Machine-learned estimates follow: all values approximate what the named method would give, and none is a calculation or measurement. Some random noise has been added.

If you need the impurity-modified work of separation for Bi(0001) on Al-ended V2AlC(0001) (211 MAX structure) with 8.7e14 atoms/cm² of Cl between them (remark: not checked against measurements), ML-estimated r2SCAN gives 0.1 J/m².
With the ML-estimated r2SCAN functional, the bulk-to-interface transfer energy (dopant energy at the best interface site minus that in the semiconductor) for Bi occupying one Si site located at the Si(111)/Sr boundary (remark: an idealized interface) works out to -1.4 eV.
Question: For an extra Ti atom between lattice sites at the plane of contact between amorphous Al0.9Mg0.1O1.45 and SiGe(001) (remark: an idealized interface; a learned potential made the glass), what is the segregation energy in ML-estimated r2SCAN? Answer: -2.0 eV.
Next is an extra Ta atom between lattice sites in the interfacial region of amorphous La2O3/Ge(001) (remark: an idealized interface; a learned potential made the glass), where ML-estimated r2SCAN puts the segregation energy at about -6.54 eV.
For reference, the ML-estimated r2SCAN dopant segregation energy for an interstitial Zn atom at the buried interface of TaC-covered SiGe(110) (remark: an idealized interface) is -3.1 eV.
The capture energy (drop in energy on adding one neutral interstitial to the neutral cluster) obtained with ML-estimated HSE06 for the complex formed when a single Pt interstitial joins the vacancy-centred Al2V cluster in germanium is 4.3 eV.
With the ML-estimated HSE06 functional, the neutral-interstitial binding energy for an interstitial Au atom added to the dopant-decorated vacancy PV in Si works out to about 5.26 eV.
Based on ML-estimated r2SCAN+rVV10, the work of separation (relaxed separated slabs minus the joined interface, per unit area, with the impurity on its preferred side) for Nb(110) on HfSiO4(101) (zircon structure) with Mn at 9.7 atoms per nm² where the two meet (remark: this method failed a lab check: a work of adhesion's change between two substrates) is estimated at about 2.4 J/m².
The short answer is that the ML-estimated HSE06 binding energy (drop in energy from two distant neutral defects to one neutral pair) for a pair of adjacent defects in monolayer MoS2 comprising P occupying one Mo site and an added Na atom on top of the layer is about 2.4 eV.
Within ML-estimated HSE06, the neutral-pair binding energy (positive when the pair is more stable than its separate neutral parts) for an interstitial Ag atom and a single Ag interstitial side by side in GaAs (F-43m) comes to about 0.9 eV.
Applied to the Mo/Ge(110) heterointerface hosting substitutional Si on the Ge site (remark: an idealized interface), ML-estimated r2SCAN gives the segregation energy (minimum dopant energy over interface sites minus its energy within the semiconductor) as -0.3 eV.
Note that the ML-estimated HSE06 defect binding energy (pair and separate parts all uncharged, positive means bound) for the Sc-on-Si substitution adjacent to a single Ca atom replacing Ge in SiGe, ordered as zinc blende (the real alloy is random) is 2.19 eV.
Result for the Au_i defect at the interface of SiGe(001) with an overlayer of LaSi (remark: an idealized interface), ML-estimated r2SCAN level, segregation energy per dopant atom: -2.8 eV.
For the interstitial detachment energy (cost of moving the added interstitial far from the cluster, all species neutral) of the dopant-decorated vacancy Si2V in Ge after capturing interstitial Zr, ML-estimated HSE06 yields 3.3 eV.
Entry for the Se_S substitutional defect paired with substitutional Sb on the S site at nearest-neighbour distance in monolayer WS2: ML-estimated HSE06 neutral complex binding energy = about 0.4 eV.
For the neutral binding energy (referenced to the two isolated neutral defects, positive if pairing is favoured) for one Zn atom in an interstitial position immediately neighbouring Re occupying one Si site in Si, the ML-estimated HSE06 value is 3.0 eV.
In the case of a single W interstitial held at the vacancy-dopant cluster Be2V in silicon (remark: all defects neutral), the interstitial-to-cluster binding energy from ML-estimated HSE06 is about 2.5 eV.
